Surrogate-model predictions for possibly hypothetical materials (not simulated directly):

At the ML-DFT-r2SCAN level, LaAuOS (space group Cmme) (at 300 K) shows an isotopically pure lattice thermal conductivity of 4.1 W m⁻¹ K⁻¹.
At the ML-DFT-r2SCAN level, the (0001) surface of rhombohedral Al1 O2 W1 (space group No. 166) shows an electron work function of 5.20 eV.